Estimated by a model fitted to DFT

ML-estimated HSE06 run on ZnS (space group F-43m), Si migration by the vacancy mechanism, zinc-blende, on Zn's site, paired with a vacancy of Zn, charge -2 finished: hopping barrier for long-range diffusion = 1.88 eV
ML-r2SCAN run on AlAs (space group F-43m), substitutional C on the As sublattice diffusing with a As vacancy with charge 0, zinc-blende finished: kinetic barrier to long-range diffusion = 2.55 eV
surrogate r2SCAN run on fcc Ir, Ga on the Ir site paired with a Ir vacancy finished: energy barrier for diffusion (excluding formation) = 2.35 eV
ML-predicted r2SCAN run on bixbyite Sc2O3, +2 state of Ag atom at an interstitial site finished: migration energy = 1.52 eV
ML-predicted HSE06 run on SiO2 (space group P3221), Fe migration by the interstitial mechanism, α-quartz, charge +3 finished: migration barrier = 0.23 eV
surrogate r2SCAN run on polar orthorhombic HfO2, diffusing Au interstitials in the +1 charge state finished: diffusion barrier = 1.28 eV
surrogate r2SCAN run on Y2O3, Se substituting O and migrating via a O vacancy in charge state +2, bixbyite finished: migration enthalpy = 2.07 eV
ML-r2SCAN run on wurtzite ZnO, 0 state of interstitial Fe atoms finished: energy barrier for diffusion (excluding formation) = 0.67 eV
ML-estimated r2SCAN run on BAs (space group F-43m), B-site Hf with an adjacent B vacancy carrying total charge 0, zinc-blende finished: activation energy for migration = 4 eV
surrogate r2SCAN run on SiGe, Al(i)(-1), ordered zinc-blende finished: rate-limiting migration barrier = 1.08 eV
ML-r2SCAN run on SiC (space group F-43m), Ca_Si bound to a nearest-neighbour Si vacancy, q = -4, 3C finished: activation energy for migration = 4.17 eV
estimated HSE06 run on zinc-blende ZnSe, Y(Zn) diffusing via V(Zn) [-1] finished: energy barrier for diffusion (excluding formation) = 1.7 eV
ML-estimated r2SCAN run on Si (space group Fd-3m), Zr atom at an interstitial site, q = 0, diamond-cubic finished: migration barrier = 2.18 eV
surrogate r2SCAN run on Si3N4 (space group P63/m), Fe_int, q = +2, β-phase finished: migration barrier = 0.34 eV
ML-estimated r2SCAN run on BN, Cl_N + V_N complex, q = +3, hexagonal finished: rate-limiting migration barrier = 5.32 eV
surrogate r2SCAN run on zinc-blende GaAs, 0 state of interstitially diffusing Co finished: migration barrier = 0.27 eV
ML-estimated r2SCAN run on C, La_C + V_C complex with charge -2, diamond-cubic finished: kinetic barrier to long-range diffusion = 8.87 eV
ML-estimated r2SCAN run on TiN (space group Fm-3m), Se_Ti-V_Ti pair, rock-salt finished: hopping barrier for long-range diffusion = 3.88 eV
estimated r2SCAN run on rock-salt TaC, Nb_C–V_C pair finished: activation energy for migration = 4.2 eV
estimated r2SCAN run on ZrSiO4, interstitial Ca, q = +2, zircon-type finished: diffusion barrier = 0.22 eV
ML-predicted r2SCAN run on TiC (space group Fm-3m), Ti-site Re with an adjacent Ti vacancy, rock-salt finished: diffusion barrier = 5.34 eV
ML-r2SCAN run on LaAlO3 (space group R-3c), migration of interstitial Au, rhombohedral, charge +1 finished: migration barrier = 1.12 eV
ML-r2SCAN run on wurtzite AlN, interstitial Hf [+4] finished: hopping barrier for long-range diffusion = 1.91 eV
ML-r2SCAN run on Al2O3 (space group C2/m), Sb(i)^0, θ-phase finished: rate-limiting migration barrier = 0.28 eV